Machine-learning estimates, not calculations

Task: estimate the ML-HSE06 result for substitutional titanium on the boron sublattice beside a Sb_B substitution in h-BN (remark: shallow levels aren't counted).
Answer: -1/-2 level relative to the VBM 5.27 eV

Task: estimate the ML-predicted HSE06 result for a vacancy left by a missing Si atom adjacent to the H_i defect in alpha-quartz SiO2 (space group P3221) (remark: shallow levels aren't counted).
Answer: thermodynamic 0/-1 level above the valence band 3.12 eV